Estimated by a model fitted to DFT

1. cubic YbIn(100)/hexagonal LaSeF(10-10) interface: estimated r2SCAN+rVV10 (remark: this method failed a lab check: work of separation) work of separation 0.99 J/m²
2. Cmce Ga(100) on P-3m1 CaI2(0001): estimated r2SCAN+rVV10 (remark: this method failed a lab check: work of separation) work of separation 0.28 J/m²